Estimated by a model fitted to DFT

{"formula": "cubic BaNbO₃(100) on a cubic NdTe(100) substrate", "xc": "surrogate r²SCAN+rVV10", "work per unit area to separate the interface into two free surfaces [J/m2]": 1.3}
{"formula": "cubic PdCu₃(111) on a tetragonal Ta₂Si(112) substrate", "xc": "surrogate r²SCAN+rVV10", "work per unit area to separate the interface into two free surfaces [J/m2]": 3.9}
{"formula": "hexagonal Ti₃Se₄(101̄0) on a cubic YPt₃(110) substrate", "xc": "surrogate r²SCAN+rVV10", "work per unit area to separate the interface into two free surfaces [J/m2]": 2.5}
{"formula": "orthorhombic BaCu₂Se₂(100) on a tetragonal K₂UO₄(001) substrate", "xc": "surrogate r²SCAN+rVV10", "work per unit area to separate the interface into two free surfaces [J/m2]": 0.7}